Compound	Space group	Functional	CBM effective mass [m_0]
tetragonal BiCuOS (bismuth copper oxysulfide)	No. 129	ML-DFT-r2SCAN	0.29
monoclinic LiAlIn2SiTe9	No. 9	ML-r²SCAN+rVV10	0.75
monoclinic Nd5Ru2O12	No. 12	ML-DFT-r2SCAN	11.8
trigonal SrAgScF6	No. 163	ML-DFT-r2SCAN	0.66